A fitted model's guesses for known or invented materials:

Compound	Space group	Functional	Reflectance in the transparent region below the gap
La3WO6(BO3)	P63	ML-r²SCAN	0.12
Se$_6$Sr$_3$W	R$\bar{3}$, no. 148	ML-HSE06	0.20
B$_2$Cs$_2$Ga$_4$Nb$_2$O$_{15}$	Pmn2$_1$, no. 31	ML-HSE06	0.07
BCaFO$_3$Sr	Cm, no. 8	ML-HSE06	0.055
AlMo$_3$O$_{21}$Sr$_3$V$_3$	C2/m, no. 12	ML-r²SCAN	0.10
In$_7$Se$_{10}$	R32, no. 155	ML-HSE06	0.18
CdLiO$_8$S$_2$	C2/m, no. 12	ML-PBEsol+U	0.09
Ag$_5$SbSe$_4$	Cmc2$_1$, no. 36	ML-HSE06	0.26
BaP$_{10}$Si$_7$	P1, no. 1	ML-HSE06	0.26
Cr$_7$FeGa$_8$Mg$_8$O$_{32}$	P$\bar{1}$, no. 2	ML-r2SCAN+U and HSE06	0.10
LiMgAs	R3	ML-r2SCAN and r2SCAN+rVV10	0.21
Hf$_3$Sr$_2$Te$_8$	C2/m, no. 12	ML-r2SCAN and r2SCAN+rVV10	0.24
LuNa$_3$O$_8$V$_2$	P$\bar{3}$m1, no. 164	ML-r²SCAN	0.08
BaO$_8$SnV$_2$	C2/m, no. 12	ML-HSE06	0.08
O$_6$PtTeTi	Pnma, no. 62	ML-HSE06	0.17
FeNi$_{31}$O$_{32}$	Pm$\bar{3}$m, no. 221	ML-r2SCAN+U and HSE06	0.14
BaO$_6$TaV	P3, no. 143	ML-HSE06	0.11
CaH$_2$Hf$_2$O$_4$	P4$_3$2$_1$2, no. 96	ML-r2SCAN and r2SCAN+rVV10	0.12
In$_3$LaS$_6$	P2$_1$/m, no. 11	ML-r²SCAN	0.22
TmN3C3	P63/mmc	ML-HSE06	0.066
AsCuO$_2$	C2, no. 5	ML-HSE06	0.12
B$_2$O$_6$SrZr	P1, no. 1	ML-HSE06	0.08
BiF$_3$	R$\bar{3}$c, no. 167	ML-HSE06	0.063
S$_{10}$SrTeV$_4$	R3m, no. 160	ML-HSE06	0.26